Estimates, from a fitted model

For each compound: ML-estimated band-gap energy [eV]; ML-estimated total thermal conductivity [W/(m K)]
Er₂MgS₄: 3.25 3.19
SnGeS2.9Se0.1: 2.19 1.33
Bi₂Te₂.₉₇O₀.₀₃: 0.18 1.35
Ag₆PClO₅: 2.19 0.73
MgS₀.₇Se₀.₃: 4.78 3.88
Cs3Er0.31In1.69Cl9: 4.87 0.65
ErS2 (P6/mmm): 1.93 2.35
In₂Ag₂SiS₆: 2.41 0.72
YNaK₂Cl₆: 6.56 1.18
Co₃AsS₄Cl: 1.34 2.75
TbKS₄: 2.42 1.84
FeTeSe: 0.54 3.63
Zn0.86Hg0.14Se: 1.75 2.04
Sc₂S₀.₃Te₄.₇O₁₃: 4.05 1.39
tetragonal K₂PdCl₁.₇₉Br₂.₂₁ (I4/mmm, No. 139): 1.71 1.11
cubic ZnLu₂S₄ (Fd3̄m, No. 227): 2.51 3.04
Sn₀.₉₂Cu₀.₀₈S₂: 1.63 2.45
RbEu₀.₂Gd₀.₈O₂: 3.48 2.39
YSbS4: 1.88 1.70
CaGa₀.₄Cr₀.₆O₂: 1.96 3.45
Be₂BaS₂: 2.17 9.3
Pd₂AlNaSe₂S₂: 1.40 1.89
Mn₂Ta₃S₆I₃O₂₅: 2.90 2.27
K₆Gd₂P₅Ag₃O₂₀: 4.30 1.08
Al₀.₃₈Cd₀.₅₅Sb₀.₄₅Te₀.₆₂: 1.52 1.76
Sn₀.₉Cd₀.₁O₂: 3.78 27.1
Ca2CdWO6: 3.47 2.35
Y₂BaS₄: 2.95 1.89
ScGdSi₃O₉: 6.70 3.98
Ti₀.₅Si₀.₅NiW₀.₀₂₈O₃: 2.70 4.00
ZnMo₀.₀₁W₀.₉₉N₂: 1.34 17.3
Ga₂KBO₅: 4.93 3.71